Surrogate-model predictions

alpha-aluminium oxide, Zn–Te complex (Zn_{Al}–Te_{O}); ML-estimated DFT-HSE06; E_b for neutral pair from neutral constituents (> 0 is attractive) 2.22 eV
wurtzite GaN [P63mc], Nb on Ga's site next to Sn on Ga's site; ML-DFT-HSE06; E_b for Nb_{Ga}^•• + Sn_{Ga}^• -> (Nb_{Ga}-Sn_{Ga})^••• (> 0 is attractive) -0.86 eV
α-quartz SiO2 [P3221], Ba on Si's site next to interstitial Li; surrogate DFT-HSE06; E_b for Ba_{Si}′ + Li_{i}^• -> (Ba_{Si}-Li_{i})^× (> 0 is attractive) 2.07 eV
zinc-blende gallium(III) arsenide [#216], Si–Ca complex (Si_{As}–Ca_{Ga}); ML-predicted DFT-HSE06; E_b for E_F at the VBM (> 0 is attractive) 0.14 eV
3C-SiC [F-43m], H on C's site next to Te on C's site; surrogate DFT-HSE06; E_b for H_{C}^× + Te_{C}^•• -> (H_{C}-Te_{C})^•• (> 0 is attractive) 1.23 eV
monoclinic hafnium dioxide [#14], H–Sn complex (H_{i}–Sn_{Hf}); ML-DFT-HSE06; E_b for Sn_{Hf}^× + H_{i}^• -> (Sn_{Hf}-H_{i})^• (> 0 is attractive) 0.1 eV
cubic yttrium(III) oxide [#206], Ni–F complex (Ni_{i}–F_{O}); ML-DFT-HSE06; E_b for F_{O}^• + Ni_{i}^× -> (F_{O}-Ni_{i})^• (> 0 is attractive) 0.2 eV
diamond-cubic germanium, Sn–Se complex (Sn_{Ge}–Se_{Ge}); ML-estimated DFT-HSE06; E_b for E_F at the VBM (> 0 is attractive) 0.19 eV
zinc-blende Si0.5Ge0.5, O–Be complex (O_{i}–Be_{Si}), alloy with ordered site occupancy; surrogate DFT-HSE06; E_b for E_F at the VBM (> 0 is attractive) 0.35 eV
m-zirconium oxide, O–Be complex (O_{i}–Be_{Zr}); estimated DFT-HSE06; E_b for neutral pair from neutral constituents (> 0 is attractive) 1.8 eV
beta-gallia [#12], O–S complex (O_{i}–S_{O}); surrogate DFT-HSE06; E_b for E_F at midgap (> 0 is attractive) 1.07 eV
CuAu-I ordered In0.5Ga0.5As, K–Mg complex (K_{i}–Mg_{In}), alloy with ordered site occupancy; ML-predicted DFT-HSE06; E_b for neutral pair from neutral constituents (> 0 is attractive) 0.99 eV